We used a machine-learned model to estimate what the named method would give for every value below; these are not calculations or measurements. Some random noise has been added.

Based on ML-predicted HSE06, the neutral-pair binding energy for a defect pair in germanium with a single Ta atom replacing Ge next to a substitutional Al atom is estimated at 0.57 eV.
Result for rutile TiO2 with a single Hf atom replacing Ti sitting right next to the P-on-O substitution, ML-predicted HSE06 level, neutral-state binding energy: -0.9 eV.
For one S atom in an interstitial position trapped by the vacancy-dopant cluster Be3V in silicon, ML-predicted HSE06 gives the sequential binding energy (energy with which the preformed neutral cluster holds one further neutral interstitial) as 6.3 eV.
If ML-predicted HSE06 is used for the SGaV complex in silicon, the resulting cluster binding energy (isolated neutral vacancy and dopants minus the neutral cluster) is about 4.3 eV.
We consider substitutional S on the Si site at the interface of PdGe on Si(111) (remark: an idealized interface), for which the ML-predicted r2SCAN bulk-to-interface transfer energy (dopant energy at the best interface site minus that in the semiconductor) is about -1.8 eV.
ML-predicted r2SCAN segregation energy (final minus initial energy as the dopant leaves the semiconductor interior for the best interface site) for an interstitial Nb atom at the interface that Ge(111) forms with Cr3Ge (A15) (remark: an idealized interface): about -2.9 eV.
Based on ML-predicted r2SCAN+rVV10, the film-substrate work of separation (including relaxation, with the impurity remaining on the surface where it is more stable) for the Pt(111)/RuO2(110) (rutile structure) stack with 6.4 H atoms per square nanometre between the layers (remark: this method has passed no lab check, and failed one on pairs that react) is estimated at 1.43 J/m².
The value we adopt for the ML-predicted HSE06 association energy (energy released on pairing, with all species neutral) of Cd at a site normally held by Si adjacent to a single In atom replacing Si in silicon is about 0.8 eV.
ML-predicted HSE06 predicts the association energy (energy released on pairing, with all species neutral) for a single S vacancy directly beside interstitial Ru in bulk 2H-WS2 to be about 2.1 eV.
According to ML-predicted r2SCAN, the relaxed interfacial work of separation for B-ended aluminium diboride-type HfB2(0001) coated with W(110), with 14.1 C atoms per square nanometre at the boundary (remark: not checked against measurements) equals about 2.2 J/m².
For Hf(0001) on anti-CdI2-type Ta2C(01-11) with 4.8e14 F atoms per square centimetre trapped beneath the film (remark: this method has passed no lab check, and failed one on pairs that react), the relaxed interfacial work of separation at the ML-predicted r2SCAN+rVV10 level of theory is about 2.1 J/m2.
For a layer of Sn(100) on a substrate of Al2O3(100) (β-gallia structure) with Ti at 0.80 monolayer coverage sandwiched between them (remark: this method failed a lab check: a work of adhesion's change between two substrates), the impurity-modified work of separation expected from ML-predicted r2SCAN+rVV10 is about 0.6 J/m2.
Within the ML-predicted HSE06 approximation, the binding energy (separated minus paired, all defects neutral) for Ba substituting for Si and interstitial C in adjacent positions in the SiGe, ordered as zinc blende (the real alloy is random) lattice takes the value 1.49 eV.
Modelling Mo(110) in contact with LaScO3(001) (orthorhombic perovskite structure) across an interface containing a sheet density of 7.5e14 Cl atoms per cm² (remark: not checked against measurements) with ML-predicted r2SCAN, one finds that the work of separation is 0.3 J/m².
For P substituting for Hf immediately neighbouring substitutional S on the O site in Hf0.5Zr0.5O2 in hafnia's polar orthorhombic form, with Hf and Zr in alternate (001) planes, the ML-predicted HSE06 pair dissociation energy (energy needed to split the neutral pair into isolated neutral defects) is 1.29 eV.
